Estimated by a model fitted to DFT

zircon-type hafnium(IV) silicate, Nb at the Si position adjacent to Be at the Hf position; ML-HSE06; binding energy (positive if they attract) (Be_Hf(-2) + Nb_Si(+1) → Be_Hf–Nb_Si(-1)) 1.59 eV
HfZrO4 (hafnium zirconate) (Pc), Sc at the Zr position adjacent to Cd at the Zr position, an ordered alloy; ML-estimated HSE06; binding energy (positive if they attract) (Cd_Zr(+1) + Sc_Zr(0) → Cd_Zr–Sc_Zr(+1)) 0.73 eV